Surrogate-model predictions for real and hypothetical materials (not calculations):

Within ML-RPBE, a (112) slab of dimolybdenum nitride (Mo2N) (I4_1/amd, No. 141) is found to have an E_ads of CO (RPBE) of -1.65 eV.